Values estimated by a neural network for possibly hypothetical materials (not calculations)

ML-r2SCAN with HSE06 band edges run on MgLa/c-BN(001) Schottky junction (remark: this method failed a lab check) finished: hole barrier = 2.5 eV
ML-r2SCAN with HSE06 band edges run on Sc3CoC4/AlGaN2(0001) Schottky junction (remark: this method failed a lab check) finished: hole barrier = 2.7 eV